Estimated by a model fitted to DFT

## polar orthorhombic HfO2, Se_O-Ti_Hf complex
ML-estimated HSE06 results
remark: shallow levels aren't counted
-1/-2 level relative to the VBM: 5.16 eV